compound & method & remark & result \\
\hline
melt-quenched amorphous Al$_{2}$O$_{3}$–SiO$_{2}$–MgO (38.9 mol% Al$_{2}$O$_{3}$, 50 mol% SiO$_{2}$, 11.1 mol% MgO) & ML-r²SCAN+rVV10 & a learned potential made the glass & mass density 2.79 g/cc \\
Al0.5Ga0.5As/Al0.8125Ga0.1875P on GaAs(110) & ML-HSE06+SOC & this method failed a lab check & conduction band lineup (Al$_{0.8125}$Ga$_{0.1875}$P measured from Al$_{0.5}$Ga$_{0.5}$As) -0.46 eV \\